Surrogate-model predictions

The Be_Sr-Na_Ti complex in tetragonal SrTiO3 (I4/mcm) was studied in estimated HSE06, where its binding energy for all-neutral constituents equals 1.06 eV.
Within ML-estimated HSE06, the Na_i defect next to As on the S sublattice in tungstenite (WS2) (P63/mmc) is found to have a complex binding energy for total charge 0 of 0.55 eV.
Within ML-HSE06, a tin atom occupying a gallium site paired with an yttrium atom occupying a zinc site in InGaZnO4 (P2/m) (an ordered alloy) is found to have a binding energy, neutral complex from neutral partners of -0.29 eV.
A nearest-neighbor pair of Re substituting for W and Re in place of one W atom in 2H-WSe2 was studied in ML-predicted HSE06, where its binding energy (positive if they attract) (between neutral defects) equals 0.47 eV.